Rough figures, taken from calculations and perturbed at random.

As for Pb(111) on B-ended Mo2B(001) (CuAl2 structure), the work of separation W$_{sep}$ with approximate r2SCAN+rVV10 comes out at 1.17 J/m².
The approximate r2SCAN+rVV10 functional places the work of separation W$_{sep}$ for the thortveitite-structured Y$_2$Si$_2$O$_7$(110)–Sb(0001) interface (remark: this method failed a lab check: a work of adhesion's change between two substrates) at 0.12 J/m².
Q: What is the approximate r2SCAN+rVV10 work of separation W$_{sep}$ for CsPbCl$_3$(100) on a CaHI(001) substrate? A: about 0.44 J/m².
When Ni$_3$P(110) on a BaZrO$_3$(100) substrate (remark: this method failed a lab check: work of separation) is treated with approximate r2SCAN+rVV10, the work of separation W$_{sep}$ is 1.7 J/m².
Method: approximate r2SCAN+rVV10; property: work of separation W$_{sep}$; structure: Fm-3m ThP(100) on I-4 Cu2ZnGeTe4(001) (remark: this method failed a lab check: work of separation); value: 1.28 J/m².
If approximate r2SCAN+rVV10 is used for MoSe$_2$(0001) on a Ca$_2$V$_2$O$_7$(001) substrate, the resulting work of separation W$_{sep}$ is 0.47 J/m².
We consider rhombohedral GeTe(11$\bar{2}$0) on a SrIn$_2$P$_2$(0001) substrate, for which the approximate r2SCAN+rVV10 work of separation W$_{sep}$ is about 1.65 J/m².
The approximate r2SCAN+rVV10 value of the work of separation W$_{sep}$ for Ir(110) on a Cu$_3$Al(021) substrate is 4.4 J/m².
The short answer is that the approximate r2SCAN+rVV10 work of separation W$_{sep}$ for rhombohedral GeTe(11$\bar{2}$0) on a MgTe$_2$O$_5$(001) substrate is about 0.52 J/m².
The approximate r2SCAN+rVV10 number for the work of separation W$_{sep}$ of CaMg$_2$N$_2$(10$\bar{1}$1) on a ZnWO$_4$(010) substrate is 1.0 J/m².
Note that the approximate r2SCAN+rVV10 work of separation W$_{sep}$ for Pm-3m TiRu(111) on P63/mmc C(0001) is 1.28 J/m².
If you need the work of separation W$_{sep}$ for Imm2 Cu2SnTe3(121) on C2/c Nb2O5(100) (remark: this method failed a lab check: work of separation), approximate r2SCAN+rVV10 gives about 0.10 J/m².
The approximate r2SCAN+rVV10 prediction for the work of separation W$_{sep}$ of NiSb$_2$(110) on a VFeSb(110) substrate (remark: this method failed a lab check: work of separation) is about 2.71 J/m².
The table lists the approximate r2SCAN+rVV10 work of separation W$_{sep}$ for hexagonal CdSe(10$\bar{1}$0) on a monoclinic ZrO$_2$(11$\bar{1}$) substrate as 0.65 J/m².
Evaluating the work of separation W$_{sep}$ for SrTa$_2$O$_6$(101) on a Cs$_2$TeCl$_6$(111) substrate with approximate r2SCAN+rVV10 gives 0.9 J/m².
